# Output of a DFT surrogate

ML-r²SCAN with HSE06's shift predicts that amorphous HfO2-Al2O3-GeO2 (22.1 mol% GeO2 and 16.3 mol% Al2O3, balance HfO2) (remark: a learned potential made the glass; this method failed a lab check) has a predicted optical band gap (Tauc) of 5.41 eV.

ML-r²SCAN with HSE06's shift gives amorphous Si82Zr18 oxynitride with 90% N (remark: a learned potential made the glass; this method failed a lab check) a predicted optical band gap (Tauc) of 3.48 eV.

ML-r²SCAN with HSE06's shift gives amorphous Mn54Mg29P17 oxide (remark: a learned potential made the glass; this method failed a lab check) a predicted optical band gap (Tauc) of 3.79 eV.

ML-r²SCAN with HSE06's shift gives amorphous B53Si47 oxynitride with 11% N (remark: a learned potential made the glass; this method failed a lab check) a predicted optical band gap (Tauc) of 6.16 eV.

ML-r²SCAN with HSE06's shift predicts that amorphous Sb53Si36Se11 (remark: a learned potential made the glass; this method failed a lab check) has a predicted optical band gap (Tauc) of 0.36 eV.

ML-r²SCAN with HSE06's shift predicts that amorphous Te52Si36S12 (remark: a learned potential made the glass; this method failed a lab check) has a predicted optical band gap (Tauc) of 1.34 eV.

ML-r²SCAN with HSE06's shift predicts that amorphous SiO2-doped Y2O3 (9.5 mol% SiO2) (remark: a learned potential made the glass; this method failed a lab check) has a predicted optical band gap (Tauc) of 5.25 eV.

ML-r²SCAN with HSE06's shift gives amorphous Sb56As12Te32 (remark: a learned potential made the glass; this method failed a lab check) a predicted optical band gap (Tauc) of 0.33 eV.

ML-r²SCAN with HSE06's shift predicts that amorphous Te87As10Ge3 (remark: a learned potential made the glass; this method failed a lab check) has a predicted optical band gap (Tauc) of 0.52 eV.

ML-r²SCAN with HSE06's shift gives amorphous Si56B44 oxynitride with 38% N (remark: a learned potential made the glass; this method failed a lab check) a predicted optical band gap (Tauc) of 5.27 eV.

ML-r²SCAN with HSE06's shift gives amorphous Ge66Sr28Hf6 oxynitride with 60% N (remark: a learned potential made the glass; this method failed a lab check) a predicted optical band gap (Tauc) of 3.26 eV.

ML-r²SCAN with HSE06's shift predicts that amorphous BiOxNy (N/(N+O) = 0.42) (remark: a learned potential made the glass; this method failed a lab check) has a predicted optical band gap (Tauc) of 2.06 eV.